Machine-learning estimates, not calculations

ML-r2SCAN+rVV10 run on ZrAl3 (101) on top of PtGe2 (110) finished: work of separation (WoS) = 2.5 J m⁻²
ML-r2SCAN+rVV10 run on LiTl (111) on top of hexagonal La (0001) finished: work of separation (WoS) = 1.7 J m⁻²
ML-r2SCAN+rVV10 run on Al3Sc (111) bonded to B-terminated TaB2 (0001) (aluminium diboride type) (remark: this method has passed no lab check, and failed one on pairs that react) finished: interfacial cleavage energy = 2.8 J m⁻²
ML-r2SCAN+rVV10 run on Ni3Si (111) on top of Ti (0001) finished: work of separation (WoS) = 5.2 J m⁻²